Estimates, from a fitted model

Columns: ML-estimated direct gap [eV]; ML-estimated room-temperature thermal conductivity [W m⁻¹ K⁻¹]
orthorhombic BaCdSb2Sr (Cmc21, #36) 0.9 0.83
SrLaCuTe3 (Cmcm) 1.6 1.07
CrAgTe2 0.36 0.64
LiTe 1.5 2.28
Sn2.75Ge0.25As2 0.49 11.1
GeNCl 5.0 9.2
Ge0.94As0.06S2 3.2 3.19
CuGaO8W2 1.6 2.55